Estimated by a model fitted to DFT

[estimated HSE06] zinc-blende SiGe (F-43m), extra Na atom between lattice sites paired with substitutional S on the Ge site at nearest-neighbour distance, an ordered alloy (remark: shallow levels aren't counted): +2/+1 thermodynamic level (from VBM) = 0.08 eV
[ML-HSE06] rutile SnO2, nearest-neighbor pair of a Co_i interstitial and substitutional nitrogen on the oxygen sublattice (remark: shallow levels aren't counted): position of the +1/0 level above the VBM = 2.62 eV
[ML-estimated HSE06] monoclinic ZrO2, complex of the Zr interstitial and the Se_O substitutional defect at nearest-neighbour separation (remark: shallow levels aren't counted): energy of the -1/-2 transition above the valence band top = 5.11 eV
[ML-predicted HSE06 hybrid DFT] 4H-SiC, substitutional vanadium impurity at the C site paired with a native C interstitial (remark: shallow levels aren't counted): (0/−) thermodynamic transition level above the valence band edge = 2.19 eV
[ML-estimated HSE06] monoclinic HfO2, nearest-neighbor pair of Se replacing an O atom and La on the Hf site (remark: shallow levels aren't counted): ε(+7/+5) referenced to the valence band edge = 0.28 eV
[ML-estimated HSE06] diamond, P on the C sublattice and Zn occupying one C site on neighbouring sites (remark: shallow levels aren't counted): thermodynamic 0/-1 level above the valence band = 2.31 eV
[ML-estimated HSE06] alpha-quartz SiO2 (P3221), N_O-Y_Si complex (remark: shallow levels aren't counted): ε(+2/+1) above the valence band maximum = 1.33 eV
[estimated HSE06] HfZrO4 (Pc), nearest-neighbor pair of a magnesium atom occupying a hafnium site and bromine at an oxygen site, an ordered alloy (remark: shallow levels aren't counted): (-1/-3) level measured from the valence band maximum = 5.39 eV
[ML-estimated HSE06] alpha-GaN, one Na atom in place of a host Ga atom directly beside a single Ga vacancy (remark: shallow levels aren't counted): location of ε(0/-1) above the valence band edge = 1.35 eV
[ML-HSE06] bixbyite In2O3, Mo on In's site next to interstitial Cl (remark: shallow levels aren't counted): +2/+1 ionization level above the VBM = 2.48 eV
[estimated HSE06] wurtzite AlN (P63mc), interstitial aluminum beside the nitrogen vacancy (remark: shallow levels aren't counted): -1/-2 charge-state transition energy above the VBM = 5.45 eV
[surrogate HSE06] fluorite CaF2, 1NN complex of Mg substituting for Ca with S occupying one F site (remark: shallow levels aren't counted): 0/-1 ionization level above the VBM = 4.52 eV
[ML-estimated HSE06] α-SnO, Be interstitial and an extra K atom between lattice sites on neighbouring sites (remark: shallow levels aren't counted): transition level above valence band (+3/+1) = 0.57 eV
[surrogate HSE06] beta-Si3N4 (P63/m), Br_N-C_N pair (remark: shallow levels aren't counted): ε(+2/+1) referenced to the valence band edge = 0.69 eV
[surrogate HSE06] zinc-blende BAs, nearest-neighbour configuration of one Ca atom in place of a host B atom and a vacant B site (remark: shallow levels aren't counted): +1/0 level, VBM-referenced = 0.34 eV
[ML-predicted HSE06] alpha-Al2O3, C_Al-K_i complex (remark: shallow levels aren't counted): position of the +1/0 level above the VBM = 4.44 eV
[ML-predicted HSE06] beta-Ga2O3, Ni occupying one Ga site with Mo occupying one Ga site as its nearest neighbour (remark: shallow levels aren't counted): (0/-1) level measured from the valence band maximum = 3.54 eV
[ML-HSE06] cubic BN, complex of C substituting for B and Se at a N site (remark: shallow levels aren't counted): transition level for +2/0 relative to the VBM = 3.48 eV